a-ZrO$_{2}$/crystalline Ti$_{3}$Ir interface
functional: ML-r2SCAN
remark: a learned potential made the glass
unrelaxed work of separation: 4.7 J/m²

ML HfSe$_{2}$ supported on Pt(110)
functional: ML-r2SCAN+rVV10 with HSE06 band edges
remark: this method failed a lab check
electron barrier: 0.4 eV

TmCd$_{2}$C$_{2}$ (space group No. 127), (001) surface
functional: ML-r2SCAN
surface energy: 0.6 J/m2

interface of Pb$_{0.5}$Sr$_{0.5}$HfO$_{3}$ with SrHfO$_{3}$ grown on LaAl$_{0.75}$Sc$_{0.25}$O$_{3}$(001)
functional: an ML model of a dielectric-dependent hybrid+SOC
remark: this method failed a lab check
electron barrier from the first layer into the second: 1.1 eV